# Predictions of a model fitted to DFT for materials that may not exist (not first-principles results)

With ML-DFT-r2SCAN, we obtain for Ba5Te3O14 (No. 64) an electron polaron binding of 139 meV. With ML-r2SCAN+rVV10, we obtain for CsTlO (No. 12) an estimated band gap with spin-orbit coupling of 1.62 eV. With ML-DFT-r2SCAN, we obtain for Pt5NiSb (P4/mmm) an absorption of a small sphere in water (400 to 700 nm) of 12.8 μm²/μm³. Calculations on C2V3Al3 (No. 47) with ML-DFT-r2SCAN yield an elastic constant (C13) of 103 GPa.